amorphous In$_{13}$Sb$_{44}$Te$_{30}$Se$_{13}$ (at.%) / ML-r2SCAN with HSE06's shift (remark: a learned potential made the glass; this method failed a lab check) / estimated band gap energy by the Tauc method: 0.42 eV
amorphous Sb$_{41}$Te$_{23}$S$_{36}$ (at.%) / ML-r2SCAN with HSE06's shift (remark: a learned potential made the glass; this method failed a lab check) / estimated band gap energy by the Tauc method: 1.10 eV